ML estimates for possibly hypothetical materials (not calculations)

With ML-r2SCAN+rVV10, we obtain for the (111) surface of Sc2SnAs (Cmcm) a surface energy γ of 0.96 J/m^2.
With ML-DFT (r2SCAN), we obtain for the (110) surface of NbMnCaN3 (Cc) a surface energy γ of 1.28 J/m^2.